Formula; Symmetry; Theory; Bulk modulus B [GPa]
Hf4Ca3O; R-3m; ML-PBEsol; 62
NbZn5Zr4; P4/mmm; ML-r2SCAN; 120
Au2In3Y3; P-62m; ML-r2SCAN; 77
ZnPt4O5; P-4m2; ML-r2SCAN; 202
Cr3O6V; P1; ML-r2SCAN; 224
Cr3Ni2SiC; Fd-3m; ML-PBEsol; 263
CoGaZr; Pnma; ML-r2SCAN; 132
Mn6Cu8SeS; Pban; ML-r2SCAN; 99
Zn3Fe14O24; Imm2; ML-r²SCAN+U; 176
KPt2Te3; P-3m1; ML-r²SCAN+rVV10; 30
CHfTi; Pmn21; ML-PBEsol; 168
BaRh2Sb; R-3m; ML-r²SCAN+rVV10; 79